Estimates from a network trained on simulations for possibly hypothetical materials (not first-principles results).

Compound & Method & Remark & DC dielectric constant \\
\hline
amorphous Fe oxynitride with 16% N & ML-r2SCAN & a learned potential made the glass & 15.9 \\
amorphous Al$_{0.34}$Sn$_{0.33}$Zr$_{0.19}$Zn$_{0.14}$O$_{1.69}$ & ML-r2SCAN & a learned potential made the glass & 14.1 \\
amorphous Ge44P19Sn37 & ML-r2SCAN & a learned potential made the glass & 28.7 \\
amorphous Si$_{0.93}$B$_{0.07}$O$_{1.96}$ & ML-r2SCAN & a learned potential made the glass & 3.70 \\
amorphous Li$_{0.64}$Si$_{0.29}$Ti$_{0.07}$O$_{1.04}$ & ML-r2SCAN & a learned potential made the glass & 7.8 \\
amorphous Sb30Ge19S51 & ML-r2SCAN & a learned potential made the glass & 16.9 \\
Ta$_{18.5}$Hf$_{11.8}$O$_{69.7}$ glass & ML-r2SCAN & a learned potential made the glass & 18.3 \\
amorphous In$_{0.68}$Mg$_{0.19}$Al$_{0.13}$O$_{1.405}$ & ML-r2SCAN & a learned potential made the glass & 14.2 \\
amorphous Al$_{0.52}$B$_{0.48}$O$_{1.5}$ & ML-r2SCAN & a learned potential made the glass & 5.99 \\
amorphous In$_{0.77}$Sc$_{0.23}$O$_{1.5}$ & ML-r2SCAN & a learned potential made the glass & 17.0 \\
amorphous silicon lanthanum oxynitride (La/(Si+La) = 0.44, N/(N+O) = 0.32) & ML-r2SCAN & a learned potential made the glass & 15.6 \\
amorphous Al$_{0.64}$Sr$_{0.36}$O$_{1.32}$ & ML-r2SCAN & a learned potential made the glass & 9.9 \\
amorphous Ta64Te30Si6 oxide & ML-r2SCAN & a learned potential made the glass & 18.2 \\
amorphous Cu43Al31Y17Hf9 oxynitride with 12% N & ML-r2SCAN & a learned potential made the glass & 14.0 \\
amorphous In$_{0.15}$Ge$_{0.2}$Se$_{0.65}$ & ML-r2SCAN & a learned potential made the glass & 12.0 \\
amorphous Sr46Ti37Zr11Si6 oxide & ML-r2SCAN & a learned potential made the glass & 15.5 \\